Machine-learning estimates, not calculations

Q: What does surrogate HSE06 give for Ba on Zr's site next to N on O's site in monoclinic ZrO2?
A: The binding energy associated with Ba_Zr(0) + N_O(+5) → Ba_Zr–N_O(+5) is 1.69 eV.

Q: What does estimated HSE06 give for the first-neighbour pair formed by one N atom in an interstitial position and the N_i defect in monoclinic HfO2?
A: The binding energy (attraction positive) for N_i(+2) + N_i(+2) → N_i–N_i(+4) is -0.1 eV.

Q: What does estimated HSE06 give for one W atom in place of a host Ga atom next to a single Ge atom replacing Ga in wurtzite GaN?
A: The binding energy associated with Ge_Ga(+1) + W_Ga(0) + e⁻ → Ge_Ga–W_Ga(0) is 0.05 eV.

Task: estimate the ML-estimated HSE06 result for a complex of nickel substituting for calcium and an antimony atom occupying a calcium site in fluorite CaF2.
Answer: binding energy (positive if they attract) (Ni_Ca(+2) + Sb_Ca(+1) → Ni_Ca–Sb_Ca(+3)) -0.62 eV

Q: What does ML-predicted HSE06 give for the Be_C-Li_i complex in cubic diamond (C)?
A: The complex binding energy for total charge -1 is 3.87 eV.

Q: What does surrogate HSE06 give for Lu on In's site next to a vacancy of P in ZB InP?
A: The binding energy, neutral complex from neutral partners is 0.38 eV.

Q: What does ML-HSE06 give for a P_Ge substitution next to Zn replacing a Ge atom in alpha-quartz GeO2?
A: The binding energy (attraction positive) for P_Ge(+1) + Zn_Ge(-1) → P_Ge–Zn_Ge(0) is 1.33 eV.

Task: estimate the surrogate HSE06 result for Be on the In sublattice with Be on the In sublattice as its nearest neighbour in crystalline InGaZnO4, with Ga and Zn ordered in rows.
Answer: binding energy of the +1 complex 0.9 eV

Q: What does ML-HSE06 give for the Li_i defect in the first coordination shell of the O interstitial in diamond-cubic Ge?
A: The pair binding energy for a Fermi level at the valence band's top is 0.38 eV.

Task: estimate the surrogate HSE06 result for C on In's site next to Hf on In's site in bixbyite In2O3.
Answer: pair binding energy at total charge +2 0.16 eV

Task: estimate the ML-predicted HSE06 result for the Li_Zn-Sc_Zn complex in wurtzite ZnO.
Answer: binding energy (attraction positive) for Li_Zn(-1) + Sc_Zn(+1) → Li_Zn–Sc_Zn(0) 0.59 eV

Task: estimate the estimated HSE06 result for a vacancy of Hf next to interstitial O in HfZrO4 (Pc) (an ordered alloy).
Answer: fixed-charge binding energy for v_Hf(0) + O_i(+2) → v_Hf–O_i(+2) 2.41 eV

Task: estimate the ML-predicted HSE06 result for Cd at a site normally held by Ga with Be occupying one Ga site as its nearest neighbour in cubic GaP.
Answer: binding energy (positive if they attract) (Be_Ga(-1) + Cd_Ga(-1) → Be_Ga–Cd_Ga(-2)) -0.29 eV

Task: estimate the estimated HSE06 result for the Ti_B-Fe_i pair in h-BN.
Answer: fixed-charge binding energy (q = 0) 1.48 eV

Task: estimate the ML-estimated HSE06 result for Be on Si's site next to Ge on Si's site in alpha-quartz SiO2.
Answer: fixed-charge binding energy for Be_Si(+1) + Ge_Si(0) → Be_Si–Ge_Si(+1) 0.29 eV

Q: What does surrogate HSE06 give for the first-neighbour pair formed by a single O interstitial and the Mn interstitial in silicon?
A: The binding energy for Mn_i(+1) + O_i(0) → Mn_i–O_i(+1) is 0.83 eV.